# Machine-learning estimates for possibly hypothetical materials

triclinic Sn2Cu6Mg2SrBaS11 [P-1] | ML-r2SCAN+rVV10 and r2SCAN | I_IR of the strongest band 639 km/mol
cubic Cu2CoWO6 (copper cobalt tungsten oxide) [Fm-3m] | ML-r2SCAN+U and HSE06 | I_IR of the strongest band 4958 km/mol
tetragonal Cd4BeTe5 (cadmium beryllium telluride) [I-4] | ML-r2SCAN+rVV10 and r2SCAN | I_IR of the strongest band 619 km/mol
monoclinic NaMgSeO4F [C2/c] | ML-r2SCAN | I_IR of the strongest band 485 km/mol